ML estimates for known or invented materials:

compound & theory & remark & result \\
\hline
GaP–InAlP (37.5% In) heterointerface (substrate: GaAs(110)) & ML-HSE06 + SOC & this method failed a lab check & conduction band offset of In$_{0.375}$Al$_{0.625}$P with respect to GaP -0.04 eV \\
GaP0.6875Sb0.3125/In0.5Al0.5As on InP(001) & ML-HSE06 + SOC & this method failed a lab check & conduction band offset of In$_{0.5}$Al$_{0.5}$As with respect to GaP$_{0.6875}$Sb$_{0.3125}$ -0.03 eV \\